| Crystal | Symmetry | Theory | Wavelength (dip in reflectance) [nm] |
|---|---|---|---|
| scandium ruthenium germanide ScRu2Ge2 | Pmmn | ML-r²SCAN | 485 |